We used a machine-learned model to estimate what the named method would give for every value below; these are not calculations or measurements. Some random noise has been added.

The bulk-to-interface segregation energy that ML-predicted r2SCAN meta-GGA assigns to the B-on-Si substitution at the interface of Ti3Pt5 (relaxed from COD 1522192) on Si (111) (remark: an idealized interface) is -0.3 eV.
Going by ML-predicted r2SCAN meta-GGA, the segregation energy (dopant energy at the best interface site minus that inside the semiconductor) for In occupying one Si site at the buried interface of Y (hcp)-covered Si (100) (remark: an idealized interface) should be -1.8 eV.
The entry for Hf2Si on SiGe (100) with the Fe interstitial at the interface (remark: an idealized interface) records the ML-predicted r2SCAN meta-GGA bulk-to-interface transfer energy (dopant energy at the best interface site minus that in the semiconductor) as -1.9 eV.
ML-predicted r2SCAN meta-GGA | an interface between HfGe and Si (111) containing the Na interstitial (remark: an idealized interface) | segregation energy per atom (most stable interface position minus a position inside the semiconductor) | -0.5 eV
